Surrogate-model predictions

- film of ZrW2(100) on ilmenite-type CaSnO3(10-14): surrogate r²SCAN+rVV10 (remark: this method failed a lab check: work of separation) W_sep 2.72 J/m2
- film of Ta(110) on Pt2Si3(0001): surrogate r²SCAN+rVV10 W_sep 3.9 J/m2
- film of tetragonal MoO2(100) on KErS2(10-14): surrogate r²SCAN+rVV10 (remark: this method failed a lab check: work of separation) W_sep 0.58 J/m2
- Im-3m Cs(100) on Fm-3m PbS(100): surrogate r²SCAN+rVV10 (remark: this method failed a lab check: work of separation) W_sep 0.42 J/m2
- Fm-3m Ar(100) on P-31m CaSb2O6(10-12): surrogate r²SCAN+rVV10 W_sep 0.15 J/m2
- Fd-3m LaNi2(100) on R-3m CaCN2(01-12): surrogate r²SCAN+rVV10 (remark: this method failed a lab check: work of separation) W_sep 0.89 J/m2
- Pm-3n Mo3Si(110) on I4/mmm Sr2TiO4(110): surrogate r²SCAN+rVV10 (remark: this method failed a lab check: work of separation) W_sep 1.93 J/m2
- film of ScSb(100) on Cu2CdSnTe4(001): surrogate r²SCAN+rVV10 (remark: this method failed a lab check: work of separation) W_sep 0.56 J/m2
- film of TiS3(001) on PbF2(110): surrogate r²SCAN+rVV10 W_sep 0.29 J/m2
- film of LiTl(110) on Nb2Se(100): surrogate r²SCAN+rVV10 W_sep 1.44 J/m2
- I4/mmm HfH2(101) on P63/mmc La(0001): surrogate r²SCAN+rVV10 W_sep 1.9 J/m2
- Pm-3m NbIr3(110) on Pm-3m ZrIr3(111): surrogate r²SCAN+rVV10 W_sep 4.91 J/m2
- Pnma SrNbO3(010) on Pnma Cr3C2(001): surrogate r²SCAN+rVV10 W_sep 3.56 J/m2
- film of V3S(101) on Y2Si2O7(010): surrogate r²SCAN+rVV10 (remark: this method failed a lab check: work of separation) W_sep 1.89 J/m2
- Pm-3m YZn(100) on Pnma SrSnO3(010): surrogate r²SCAN+rVV10 (remark: this method failed a lab check: work of separation) W_sep 4.65 J/m2
- film of MgAu(110) on CuBS2(101): surrogate r²SCAN+rVV10 (remark: this method failed a lab check: work of separation) W_sep 1.37 J/m2
- film of CsF(100) on Rb2PtCl6(100): surrogate r²SCAN+rVV10 W_sep 0.24 J/m2
- film of SrGa4(101) on Bi2O2Se(112): surrogate r²SCAN+rVV10 (remark: this method failed a lab check: work of separation) W_sep 1.39 J/m2
- film of ZrTe3(001) on GaAs(100): surrogate r²SCAN+rVV10 (remark: this method failed a lab check: work of separation) W_sep 0.47 J/m2
- film of Ba3Nb2O8(01-12) on ZnSb(001): surrogate r²SCAN+rVV10 W_sep 0.61 J/m2
- I4/mmm Gd2BiO2(101) on P-1 CaGe2O5(010): surrogate r²SCAN+rVV10 (remark: this method failed a lab check: work of separation) W_sep 1.12 J/m2
- film of Nb2AlC(0001) on NiAs(10-11): surrogate r²SCAN+rVV10 W_sep 4.35 J/m2
- film of LaRh2(100) on Sb2Te(0001): surrogate r²SCAN+rVV10 W_sep 2.15 J/m2
- I4/mmm Mn2Au(110) on Cmc21 Si2N2O(010): surrogate r²SCAN+rVV10 (remark: this method failed a lab check: work of separation) W_sep 2.28 J/m2
- film of ZrGeTe4(010) on Sr2PdO3(001): surrogate r²SCAN+rVV10 W_sep 0.35 J/m2
- film of Rb2SnCl6(111) on MgI2(0001): surrogate r²SCAN+rVV10 W_sep 0.21 J/m2
- film of VNi3(101) on LaSeF(10-10): surrogate r²SCAN+rVV10 (remark: this method failed a lab check: work of separation) W_sep 0.86 J/m2
- I-43m Li3NbO4(100) on I4mm Pb2ZrTiO6(110) [perovskite (100)]: surrogate r²SCAN+rVV10 W_sep 1.79 J/m2
- film of PtS2(0001) on Ba4Ta2O9(0001): surrogate r²SCAN+rVV10 W_sep 0.32 J/m2
- film of Ir3Si(101) on YIr2(111): surrogate r²SCAN+rVV10 W_sep 4.55 J/m2
- film of Ag3Sn(100) on Ti6Ge5(110): surrogate r²SCAN+rVV10 W_sep 2.13 J/m2
- film of LaRh(010) on NaInS2(10-14): surrogate r²SCAN+rVV10 (remark: this method failed a lab check: work of separation) W_sep 1.34 J/m2